Estimated by a model fitted to DFT

Crystal & Case & Method & Binding energy for ($\mathrm{Li_{Hf}}$-$\mathrm{V_{Hf}}$)′′′′ formed from $\mathrm{Li_{Hf}}$′′′ + $\mathrm{V_{Hf}}$′ (energy released on pairing) [eV] \\
\hline
m-hafnium oxide & Hf monovacancy adjacent to Li substituting for Hf ($\mathrm{V_{Hf}}$–$\mathrm{Li_{Hf}}$) & ML-predicted HSE & 0.49 \\